Machine-learning estimates, not calculations

compound	theory	remark	result
Fd-3m LaMg2(100)/Fd-3m TiW(100) [bcc (100)] interface	surrogate r2SCAN+rVV10	-	ideal work of separation (W_sep) 2.49 J/m2
P-6m2 GaSe(0001)/P-3m1 MgO2H2(0001) interface	surrogate r2SCAN+rVV10	-	ideal work of separation (W_sep) 0.22 J/m2
R-3c IrF3(0001) on P4/mmm Ca3BN3(110)	surrogate r2SCAN+rVV10	-	ideal work of separation (W_sep) 3.01 J/m2
Cmcm ScGe(001)/I41/a HfGeO4(001) interface	surrogate r2SCAN+rVV10	this method failed a lab check: work of separation	ideal work of separation (W_sep) 1.88 J/m2
Pm-3m TbZn(100)/P-6m2 MoC(10-10) interface	surrogate r2SCAN+rVV10	-	ideal work of separation (W_sep) 4.15 J/m2
P-421c Pd4S(110)/P63/mmc Zn(0001) interface	surrogate r2SCAN+rVV10	-	ideal work of separation (W_sep) 3.19 J/m2
P63/mmc Ta2GaC(0001)/Pm-3m MgPd(110) interface	surrogate r2SCAN+rVV10	-	ideal work of separation (W_sep) 3.5 J/m2
I-42d CuGaSe2(110)/R-3m KErS2(0001) interface	surrogate r2SCAN+rVV10	-	ideal work of separation (W_sep) 0.25 J/m2
Fd-3m LiZn(100)/Fd-3m NdPt2(100) interface	surrogate r2SCAN+rVV10	-	ideal work of separation (W_sep) 2.46 J/m2
P63/mmc TaS2(0001)/Fm-3m HfC(100) interface	surrogate r2SCAN+rVV10	-	ideal work of separation (W_sep) 1.01 J/m2
Pm-3m KZnF3(110)/C2/m Al2O3(100) interface	surrogate r2SCAN+rVV10	-	ideal work of separation (W_sep) 0.76 J/m2
R-3m KTbS2(10-14) on I4/mcm Ba3TiS5(001)	surrogate r2SCAN+rVV10	-	ideal work of separation (W_sep) 0.65 J/m2
Ba(110) in contact with Pt-terminated delafossite-type PtCoO2(0001)	surrogate r2SCAN+rVV10	this method has passed no lab check, and failed one on pairs that react	separation work 3.51 J/m2
P4/nmm PrOBr(001)/F-43m ZnTe(110) interface	surrogate r2SCAN+rVV10	-	ideal work of separation (W_sep) 0.24 J/m2
Cmcm TiSi2(021) on P42/mnm SnO2(110)	surrogate r2SCAN+rVV10	this method failed a lab check: work of separation	ideal work of separation (W_sep) 1.67 J/m2
I4/mmm WSi2(101) on Fm-3m GeTe(110)	surrogate r2SCAN+rVV10	this method failed a lab check: work of separation	ideal work of separation (W_sep) 1.42 J/m2
Pm-3n Nb3Sn(110)/Cc Cu2SnS3(010) interface	surrogate r2SCAN+rVV10	this method failed a lab check: work of separation	ideal work of separation (W_sep) 3.88 J/m2
P63/mcm Zr5Ge3(10-10)/F-43m YNiBi(110) interface	surrogate r2SCAN+rVV10	this method failed a lab check: work of separation	ideal work of separation (W_sep) 2.59 J/m2
P63/mmc PtSb(10-11)/Cmce Ga(100) interface	surrogate r2SCAN+rVV10	-	ideal work of separation (W_sep) 2.04 J/m2
I4/mcm Ta5Ge3(110) on I-42d CaGeN2(110)	surrogate r2SCAN+rVV10	this method failed a lab check: work of separation	ideal work of separation (W_sep) 3.26 J/m2
P-3m1 Sb2Te(0001)/P63/mmc Be(0001) interface	surrogate r2SCAN+rVV10	-	ideal work of separation (W_sep) 0.79 J/m2
Pnnm CuSe2(001) on P-3m1 Pr2O2S(01-11)	surrogate r2SCAN+rVV10	this method failed a lab check: work of separation	ideal work of separation (W_sep) 0.86 J/m2
P4/mbm Hf3Si2(111)/Pm-3m MgPd(100) interface	surrogate r2SCAN+rVV10	-	ideal work of separation (W_sep) 3.71 J/m2
P63/mmc Dy(10-10)/R-3m Y2C(0001) interface	surrogate r2SCAN+rVV10	-	ideal work of separation (W_sep) 1.72 J/m2
Pnnm Zr2Se(100) on Fm-3m Pt(111)	surrogate r2SCAN+rVV10	-	ideal work of separation (W_sep) 3.5 J/m2
Pb(111) in contact with B-terminated aluminium diboride-type YB2(0001)	surrogate r2SCAN+rVV10	this method has passed no lab check, and failed one on pairs that react	separation work 2.25 J/m2
Pm-3m SrMg(110)/Fm-3m NbN(100) interface	surrogate r2SCAN+rVV10	-	ideal work of separation (W_sep) 1.51 J/m2
I-42d CuAlSe2(110) on Pnma MoO3(100)	surrogate r2SCAN+rVV10	-	ideal work of separation (W_sep) 0.64 J/m2
Fd-3m LiGa(110)/I41/amd LuPO4(100) interface	surrogate r2SCAN+rVV10	this method failed a lab check: work of separation	ideal work of separation (W_sep) 1.04 J/m2
R-3c Ti2O3(0001)/P6/mmm MgB2(10-11) interface	surrogate r2SCAN+rVV10	-	ideal work of separation (W_sep) 2.23 J/m2
I4/mcm Mo5Ge3(110) on Pm-3m NiAl(110)	surrogate r2SCAN+rVV10	-	ideal work of separation (W_sep) 3.17 J/m2
P63/mmc CuS(0001) on P6/mmm YGa2(0001)	surrogate r2SCAN+rVV10	-	ideal work of separation (W_sep) 4.32 J/m2